A (110)-oriented surface of Cu3Bi in I4/mmm was studied in ML-DFT-r2SCAN, where its surface energy per unit area equals 0.39 J m⁻².